Estimates for ideal, clean interfaces

fcc Au (100)/monoclinic Pd5B2 (201) junction by ML-r2SCAN+rVV10 => interface separation energy 2.9 J/m2
tetragonal Pd4Se (001)/fcc Pd (110) junction by ML-r2SCAN+rVV10 => interface separation energy 3.4 J/m2
orthorhombic Ir2Si (010)/cubic FeCo (110) junction by ML-r2SCAN+rVV10 => interface separation energy 4.4 J/m2
I4/mmm In(001) on Pnma Ca2SiO4(100) by ML-r2SCAN+rVV10 (remark: this method failed a lab check: work of separation) => interface separation energy 0.7 J/m2